ML-r²SCAN gives MnV$_{2}$Fe$_{3}$Ge$_{10}$ (C2, monoclinic) a plasma frequency ω$_{p}$ of 1.42 eV.
ML-HSE06+SOC predicts that the junction between Hg$_{0.625}$Cd$_{0.375}$S$_{0.125}$Te$_{0.875}$ and In$_{x}$Ga$_{1-x}$Sb (x = 0.5), strained to InSb (001) (remark: this method failed a lab check) has a valence band step from In$_{0.5}$Ga$_{0.5}$Sb to Hg$_{0.625}$Cd$_{0.375}$S$_{0.125}$Te$_{0.875}$ of -0.37 eV.
ML-r²SCAN predicts that TbCo2Si2 (I4/mmm) has an electron-phonon resistivity at 300 K of 13.2 μΩ cm.
ML-DD-r²SCANH with spin-orbit coupling gives Ra3Sr9Hf2O16 (P21) an estimated bandgap energy of 5.76 eV.
ML-r²SCAN predicts that Zn$_{5}$Au$_{6}$V (P2/m, monoclinic) has an estimated bandgap energy of 0.00 eV.
ML-r²SCAN with HSE06 band edges gives Pt$_{3}$Pb on O-terminated diamond(110) (remark: this method failed a lab check) an n-type Schottky barrier height of 3.05 eV.
ML-r²SCAN predicts that ordered BaZn$_{0.75}$Cd$_{0.25}$F$_{4}$ (I-4, tetragonal) has an ε$_{s}$ of 14.9.
ML-r²SCAN+rVV10 with HSE06 band edges predicts that the cerium(111)/lanthanum oxyorthosilicate (−101) interface has an n-type Schottky barrier height of 1.61 eV.
ML-r²SCAN+rVV10 predicts that the Be$_{4}$Si$_{3}$CN$_{8}$(100) surface (P1, triclinic) (from the bulk band edges) has an ionization energy of 6.68 eV.
ML-r²SCAN+rVV10 predicts that C$_{24}$H$_{10}$Br$_{2}$F$_{8}$N$_{4}$ (P-1, triclinic) has an effective mass of electrons of 5.5 m0.
ML-r²SCAN predicts that K$_{6}$(SiO$_{4}$)$_{2}$·H$_{2}$O (C2/c, monoclinic) (remark: without LO-TO splitting) has a highest Γ-point phonon frequency of 3191 cm^-1.
ML-r²SCAN+rVV10 predicts that the Cu$_{3}$Au(111)/Al-ended lithium aluminate (101) interface (remark: this method failed a lab check) has a separation work of 1.23 J m⁻².
ML-r²SCAN gives HfRuRhGa (F-43m, cubic) a G of 110 GPa.
ML-r²SCAN+rVV10 gives P-3m1 MgCl2(0001) on Pbcn BiNbO4(010) (remark: this method failed a lab check) an ideal work of separation (W$_{sep}$) of 0.22 J m⁻².
ML-HSE06 predicts that a fluorine vacancy (V$_{\mathrm{F}}$) in Ca$_{3}$Ag$_{2}$F$_{8}$ (P2/m, monoclinic) (remark: further charges may be stable) has an ε(1+/0) − E$_{v}$ of 3.24 eV.
ML-r²SCAN gives PdAuZn$_{4}$ (C2/m, monoclinic) a bulk modulus of 128 GPa.
ML-r²SCAN gives the Hf$_{3}$Be$_{2}$C$_{4}$(210) surface (Pnnm, orthorhombic) a specific surface energy of 1.97 J m⁻².
ML-r²SCAN predicts that MnCu6Zn (C2/m) has a G of 53 GPa.
ML-r²SCAN with HSE06 band edges predicts that Y$_{3}$Ge$_{5}$ on c-BN(110) (remark: this method failed a lab check) has an n-type Schottky barrier height of 2.45 eV.
ML-r²SCAN gives the Y$_{3}$Sc$_{3}$HgO$_{2}$(001) surface (P4mm, tetragonal) a work function φ of 2.86 eV.
ML-r²SCAN predicts that the SiPO$_{3}$N(-111) surface (P1, triclinic) has an ionization energy of 7.62 eV.
ML-r²SCAN gives NiRh3Be16Al4 (P-43m) a heat of formation of -0.46 eV per atom.
ML-r²SCAN+rVV10 with HSE06 band edges gives P213 FeSi(110) on F-43m InP(110) a valence band step from InP to FeSi of 0.52 eV.
ML-r²SCAN and r²SCAN+rVV10 predicts that ZrAs$_{2}$S$_{6}$ (R3, rhombohedral) has an ion-clamped dielectric constant of 6.74.
ML-r²SCAN gives ordered Sr$_{2}$GeP$_{2}$Se$_{0.5}$S$_{0.5}$ (Cmmm, orthorhombic) a G of 27.2 GPa.
ML-r²SCAN predicts that Tl2BaGeSe4 (I-42m) has a bulk modulus of 27.3 GPa.
ML-r²SCAN predicts that Ti$_{11}$Au$_{2}$CSN$_{4}$O$_{3}$ (Cmcm, orthorhombic) has a bulk modulus of 210 GPa.
ML-r²SCAN+rVV10 gives Hf$_{4}$Sc$_{2}$Ga$_{4}$S$_{13}$ (P31m, trigonal) a G of 22.2 GPa.
ML-r²SCAN gives Ti$_{6}$GaGe (P-6m2, hexagonal) a plasma frequency ω$_{p}$ of 2.22 eV.
an ML model of the study of adsorption in HSE06 (starting from r²SCAN's structures) predicts that the Ba$_{3}$Gd$_{5}$Co$_{8}$O$_{24}$(001) surface (P2$_{1}$, monoclinic) has a HSE06-calculated hydrogen adsorption energy ΔE_H of -2.15 eV.
ML-r²SCAN gives Sn2(TeO4)3 (R-3) an ion-clamped dielectric constant of 3.95.
ML-r²SCAN+rVV10 gives the ordered GaSb$_{0.5}$P$_{0.5}$(122) surface (Pmn2$_{1}$, orthorhombic) a specific surface energy of 0.74 J m⁻².